formula; symmetry; case; method; remark; result
monoclinic Zn4O(AsO4)2; P21/c, no. 14; N_O defect, optimal growth conditions for forming the defect; ML-r2SCAN with HSE06 band edges; further charges may be stable; formation energy with Fermi level at valence band top (charge +1) 2.96 eV
trigonal Ce2Al7; P-3m1, no. 164; -; ML-DFT (r2SCAN); -; interband ε2 (1.25 eV) 42.5
monoclinic FrZnBAs2O8; Cm, no. 8; absolute temperature 300 K; ML-DFT (r2SCAN); -; lattice thermal diffusivity 0.58 mm²/s
orthorhombic Ca3Fe6Ir2Rh; Cmcm, no. 63; -; ML-DFT (r2SCAN); -; width of hyperbolic range 0.000 eV
monoclinic FePd6Cu2; C2/m, no. 12; -; ML-DFT (r2SCAN); -; permittivity at 633 nm (ε2) 23.1
orthorhombic CrGe2; Cmcm, no. 63; -; ML-DFT (r2SCAN); -; density 7.04 g/cm³
rhombohedral MgCdTe2; R3m, no. 160; -; ML-r2SCAN+rVV10; -; vibrational free energy (100 K) 15.1 meV/atom
Fm-3m Al(111) on Fm-3m LiBr(110), fit 3; -; -; ML-r2SCAN+rVV10 with HSE06 band edges; this method failed a lab check; hole barrier 3.35 eV